Predictions of a model fitted to DFT for materials that may not exist (not first-principles results).

When the (100) surface of YPd4Sn in Cmmm is calculated with an ML model of the study of adsorption in HSE06 (starting from r2SCAN's structures), the HSE06 adsorption energy of O is -0.23 eV. When a (01-11)-oriented surface of trigonal strontium calcium indium silicide (SrCa3In8Si8) in P-3m1, No. 164 is calculated with an ML model of the study of adsorption in HSE06 (starting from r2SCAN+rVV10's structures), the HSE06 adsorption energy of S is -1.30 eV.